# Estimates from a network trained on simulations for real and hypothetical materials (not calculations)

ML-r2SCAN meta-GGA run on B5 Sc3 Si1 in P-62m, no. 189 finished: Drude plasma energy ħΩ_p = 4.50 eV
an ML model of the bands' velocities (r²SCAN, with PBEsol's spin-orbit correction) run on Ba3Ca8Y3Au8 in R3m finished: plasma energy ħω_p (r2SCAN) = 1.96 eV
ML-r2SCAN meta-GGA run on C1 La2 Ni1 Ru1 in P4/mmm, no. 123 finished: Drude plasma energy ħΩ_p = 4.24 eV
ML-r2SCAN meta-GGA run on La2 Pt2 Si1 in C2/c, no. 15 finished: Drude plasma energy ħΩ_p = 2.04 eV